Estimates, from a fitted model

Each compound, then its ML-estimated bulk modulus [GPa]
CeSb12Ir4 (space group Im-3): 105
CeYTe3: 52
Dy2Zr2O7: 169
CsNdSe2: 36.4
Ti2AlGe: 116
Fe7S3: 117
RbReS4: 14.9
Ca10Cd3H2SeO17: 95
K4MnI6: 13.2
monoclinic Al0.34Fe0.076Ga1.444In0.14O3 (space group C2/m): 188
CeSc: 34.0
NdMnC5O7: 59
Nb3Co0.8Ni0.2S6: 90
CsAsCS: 12.8
YGe3: 78
Sm2Zn2GeO7: 138
KHg5F11: 70
tetragonal CaIF (space group P4/nmm): 24.2
Si5Ir4: 217
K2Ba(CS3)2: 16.5
Na2SrF4: 50
FePdF6: 23.6
NaAg3(CrO3)2: 111
SrAl2Rh2: 97
TiNbInC: 164
K2CrS4: 17.3
Bi2SO6: 80
orthorhombic NdLaO3 (space group Pnma): 131
Rb2Na6Sm2Ni3Se10: 28.2
VPtHf: 192
Mg0.897Co0.078Al0.102Si0.922O2.974: 148
cubic Rb2PtBr6 (space group Fm-3m): 13.8